Estimated by a model fitted to DFT

crystal	method	remark	work of separation [J/m²]
Pm-3m TbMg(100) on Fddd Sc2Se3(001)	ML-estimated r2SCAN+rVV10	this method failed a lab check: work of separation	1.93
tetragonal CoPt(001)/orthorhombic InGaN<sub>2</sub>(010) [wurtzite (10-10)] interface	ML-estimated r2SCAN+rVV10	this method failed a lab check: work of separation	2.69
monoclinic Ni<sub>3</sub>Sn<sub>4</sub>(001)/hexagonal Mn<sub>5</sub>Ge<sub>3</sub>(10-10) interface	ML-estimated r2SCAN+rVV10	-	2.03
Fd-3m Si(111) on Fdd2 Au2O3(100)	ML-estimated r2SCAN+rVV10	-	4.71
bcc Cr(110)/cubic TaC(100) interface	ML-estimated r2SCAN+rVV10	-	3.27
orthorhombic V<sub>2</sub>C(111)/cubic AuZn(100) interface	ML-estimated r2SCAN+rVV10	-	3.34
P42/mnm CrO2(100) on P63/mmc NbSe2(0001)	ML-estimated r2SCAN+rVV10	-	0.73
cubic LaPt<sub>2</sub>(111)/cubic Li<sub>2</sub>Se(111) interface	ML-estimated r2SCAN+rVV10	this method failed a lab check: work of separation	1.08
cubic Fe(110)/cubic RuAl(110) interface	ML-estimated r2SCAN+rVV10	-	4.31
hexagonal PtSb(10-11)/hexagonal VB<sub>2</sub>(10-12) interface	ML-estimated r2SCAN+rVV10	-	3.12
orthorhombic Cu<sub>2</sub>GeTe<sub>3</sub>(121)/hexagonal NbAu<sub>2</sub>(10-10) interface	ML-estimated r2SCAN+rVV10	-	2.86
Cmmm Ta5B6(010) on P6/mmm NbB2(10-11)	ML-estimated r2SCAN+rVV10	-	4.21
B2 TmTl(110)/cubic TiC(100) interface	ML-estimated r2SCAN+rVV10	-	2.18
Ba3SiO5(112)/Cu2ZnGeS4(110) interface	ML-estimated r2SCAN+rVV10	-	0.89
cubic V<sub>3</sub>Si(100)/trigonal HfSe<sub>2</sub>(0001) interface	ML-estimated r2SCAN+rVV10	this method failed a lab check: work of separation	1.43
Cu3Au-type VIr<sub>3</sub>(110)/rhombohedral SrSn<sub>2</sub>As<sub>2</sub>(0001) interface	ML-estimated r2SCAN+rVV10	-	2.48
orthorhombic WP<sub>2</sub>(021)/tetragonal Ir<sub>3</sub>Si(110) interface	ML-estimated r2SCAN+rVV10	-	4.31
orthorhombic ZrGe<sub>2</sub>(010)/cubic ScPt(110) interface	ML-estimated r2SCAN+rVV10	-	2.63
rhombohedral MoB<sub>2</sub>(01-12)/orthorhombic OsAs<sub>2</sub>(010) interface	ML-estimated r2SCAN+rVV10	this method failed a lab check: work of separation	2.31
I4/mmm VNi3(001) on I4/mcm Co2B(110)	ML-estimated r2SCAN+rVV10	-	5.46
Pm-3m VTc(100) on Cmcm SnSe(111)	ML-estimated r2SCAN+rVV10	this method failed a lab check: work of separation	3.17
hexagonal MgB<sub>2</sub>(10-10)/rhombohedral Al<sub>2</sub>O<sub>3</sub>(0001) interface	ML-estimated r2SCAN+rVV10	this method failed a lab check: work of separation	1.66
orthorhombic YGe(010)/hexagonal MgB<sub>2</sub>(10-11) interface	ML-estimated r2SCAN+rVV10	-	2.32
Al(111) in contact with spinel-type ZnAl<sub>2</sub>O<sub>4</sub>(001)	ML-estimated r2SCAN+rVV10	this method failed a lab check: a work of adhesion's change between two substrates	0.96